Estimates, from a fitted model

Columns: ML-estimated static dielectric constant; ML-estimated thermal conductivity [W/(m K)]
BaSiP₂O₈ 7.8 3.4
BeSc₂S₄ 14.5 4.0
ErGaO₃ 13.1 7.0
LiHg₃I₇ 11.1 0.36
NaBiAsTeO₈ 15.6 2.0
K₂Ca₃P₄H₁₂O₁₆ 6.1 1.6
ErAuS₃ 11.8 2.0
ScTe₂VO₆ (R3) 18.8 1.7
PrTmO₃ 23.7 2.1
Tb2CaO4 (I4/mmm) 21.5 2.2
Ti₂N₂O (Cmc2₁) 33.4 7.4
O₇ScSi₂Y (C2) 9.0 5.8
K₀.₉₂Tl₀.₀₈Br (Fm3̄m) 5.6 1.4
ClLa₄O₈V 15.6 1.9
Lu₂Te₂MoO₁₀ 18.9 1.3
Ba₅Nb₂V₂O₁₅ 16.4 1.4